Rough figures, taken from calculations and perturbed at random

HfO2 [Pca21], Sc on Hf's site next to interstitial H by approximate HSE06 => energy of the 0/-2 transition above the valence band top 4.71 eV
β-Ga2O3 [C2/m], C on O's site by approximate HSE06 => -1/-2 thermodynamic level (from VBM) 3.49 eV